Properties predicted by machine learning for known or invented materials (not first-principles results):

Cu3In3Se2S4 (Cc); ML-DFT-r2SCAN; estimated band gap including spin-orbit coupling 0.1 eV
MnCa3Si4 (manganese calcium silicide) (P-1); ML-DFT-r2SCAN; solar energy absorption of an opaque layer 57 %
(011) Ba3VAs3O surface (Pnma), from the bulk band edges; ML-DFT-HSE06; E_vac − E_CBM 2.2 eV
ordered MgS0.2Se0.8 (P3m1); ML-r²SCAN+rVV10 shifted to the HSE06 gap; estimated optical absorption onset relative to E_g 0.13 eV